* Sn2HoLaF14 (space group P21/c): ML-r2SCAN ΣI_IR 4575 km/mol
* MoAs2 (space group Fm-3m), neutral Mo vacancy, Mo-rich: ML-r2SCAN net moment change 0.00 Bohr magnetons
* Te4H16W4S13N4O13 (space group P-1): ML-r2SCAN+rVV10 density of states effective mass of holes 5.7 m0
* Pd9Sc2Sb (space group P4/mmm): ML-r2SCAN lowest of the three principal unscreened plasma energies 2.50 eV